PdH contact on AlN(000-1)
functional: ML-r2SCAN with HSE06 band edges
remark: this method failed a lab check
Schottky barrier Φ_n: 2.50 eV

CuGa2 contact on ZnS(001)
functional: ML-r2SCAN with HSE06 band edges
remark: this method failed a lab check
Schottky barrier Φ_n: 1.28 eV

NiBi2 on AlP(001)
functional: ML-r2SCAN with HSE06 band edges
remark: this method failed a lab check
Schottky barrier Φ_n: 0.79 eV

Ti3AlC2 contact on AlGaSb2(001)
functional: ML-r2SCAN with HSE06 band edges
remark: this method failed a lab check
Schottky barrier Φ_n: 0.46 eV

MoNi3 on Ga2AsSb(001)
functional: ML-r2SCAN with HSE06 band edges
remark: this method failed a lab check
Schottky barrier Φ_n: 0.16 eV

CrB contact on ZnSe(001)
functional: ML-r2SCAN with HSE06 band edges
remark: this method failed a lab check
Schottky barrier Φ_n: 1.24 eV

LaSe contact on BeTe(110)
functional: ML-r2SCAN with HSE06 band edges
remark: this method failed a lab check
Schottky barrier Φ_n: 1.59 eV

CaSi2 contact on Cd2SeTe(001)
functional: ML-r2SCAN with HSE06 band edges
remark: this method failed a lab check
Schottky barrier Φ_n: -0.38 eV

YRh2 contact on c-BN(001)
functional: ML-r2SCAN with HSE06 band edges
remark: this method failed a lab check
Schottky barrier Φ_n: 3.82 eV

SrVO3 contact on ZnO(10-10)
functional: ML-r2SCAN with HSE06 band edges
remark: this method failed a lab check
Schottky barrier Φ_n: 0.02 eV

TiSi contact on diamond(110)
functional: ML-r2SCAN with HSE06 band edges
remark: this method failed a lab check
Schottky barrier Φ_n: 4.28 eV

CaAg contact on Si(100), with H segregated at the interface
functional: ML-r2SCAN with HSE06 band edges
remark: this method failed a lab check
Schottky barrier Φ_n: 0.22 eV